Estimates, from a fitted model

Mo2.94Cu0.06S4, ML-estimated electrical resistivity: 1195 microhm-centimetres (RT)